Estimates for ideal, clean interfaces

cubic CsBr(110) with a cubic Mo3Si(110) overlayer by ML-predicted r2SCAN+rVV10 (remark: this method failed a lab check: work of separation) → separation work 0.7 J m⁻²
P42/n Zr3Si(100) on R-3c LaAlO3(01-12) by ML-predicted r2SCAN+rVV10 (remark: this method failed a lab check: work of separation) → separation work 2 J m⁻²